# A fitted model's guesses for real and hypothetical materials

Calculations on a phosphorus-for-sulfur substitution in tungsten(IV) sulfide [P6_3/mmc, no. 194] with ML-hybrid DFT (HSE06) (remark: further charges may be stable) yield a charge-state transition level (−/0) referenced to the VBM of 0.08 eV. Calculations on a tellurium-for-sulfur substitution in P-phase copper(I) tetrathiomolybdate with ML-r²SCAN+rVV10 with HSE06 band edges (remark: further charges may be stable) yield a charge-state transition level (−/0) referenced to the VBM of 2.13 eV. With ML-DD-RSH-CAM, we obtain for a carbon interstitial in chloronitrobenzene [C2, no. 5] (remark: further charges may be stable) a charge-state transition level (−/0) referenced to the VBM of 3.85 eV. With ML-DD-RSH-CAM, we obtain for N on Al's site in AlN [P63mc] (remark: further charges may be stable) a charge-state transition level (−/0) referenced to the VBM of 3.39 eV.